Surrogate-model predictions

surrogate HSE06 predicts that the complex formed by Li substituting for Si and N substituting for O in α-quartz silica [P3221, #154] has a binding energy of the complex for neutral pair from neutral constituents (energy released on pairing) of 3.64 eV.
ML-estimated HSE06 gives the complex formed by Mg substituting for In and Re substituting for In in bixbyite indium oxide a binding energy of the complex for Fermi level at the host's own trapped hole's level (energy released on pairing) of 0.68 eV.
ML-HSE06 gives the complex formed by F substituting for O and Na substituting for Zr in baddeleyite (zirconia) (remark: shallow levels aren't counted) an E_CBM - E(+2/0) of 4.73 eV.
surrogate HSE06 gives the complex formed by Si substituting for Se and Ta substituting for W in 2H-tungsten diselenide a binding energy of the complex for neutral pair from neutral constituents (energy released on pairing) of 0.2 eV.
ML-estimated HSE06 gives the complex formed by Hf substituting for Al and a N interstitial in α-alumina a binding energy of the complex for Hf_Al^{+1} + N_i^{-1} ⇌ (Hf_Al-N_i)^{0} (energy released on pairing) of 1.5 eV.
ML-predicted HSE06 gives the complex formed by Lu substituting for C and vanadium substituting for Si in 4H-silicon carbide a binding energy of the complex for Fermi level in the middle of the gap (energy released on pairing) of 1.67 eV.
estimated HSE06 gives the complex formed by Be substituting for Hf and O on the Hf site in monoclinic hafnium oxide [P21/c, #14] (remark: shallow levels aren't counted) an E(+2/+1) - E_VBM of 0.9 eV.
ML-predicted HSE06 predicts that the complex formed by F substituting for As and a F interstitial in zincblende aluminum arsenide [F-43m, #216] has a binding energy of the complex for F_As^{0} + F_i^{-1} ⇌ (F_As-F_i)^{-1} (energy released on pairing) of 1.23 eV.